Estimated by a model fitted to DFT

At the ML-predicted HSE06 level, a defect pair of boron on the silicon site and rhenium on the hafnium site (B_Si–Re_Hf) in hafnon (HfSiO4) (remark: shallow levels aren't counted) shows a (0/-) thermodynamic transition level above the valence band edge of 4.41 eV.
At the estimated HSE06 level, a defect pair of tellurium on the nitrogen site and carbon in an interstitial position (Te_N–C_i) in beta-Si3N4 (P6_3/m, hexagonal) (remark: shallow levels aren't counted) shows a (+/0) thermodynamic transition level above the valence band edge of 2.81 eV.
At the surrogate HSE06 level, a defect pair of iron on the germanium site and strontium on the germanium site (Fe_Ge–Sr_Ge) in rutile GeO2 (remark: shallow levels aren't counted) shows a (2-/3-) thermodynamic transition level above the valence band edge of 2.62 eV.
According to ML-HSE06, N on O's site next to interstitial Mn in ceria (CeO2) (Fm-3m) (remark: shallow levels aren't counted) has a (3+/2+) thermodynamic transition level above the valence band edge of 1.54 eV.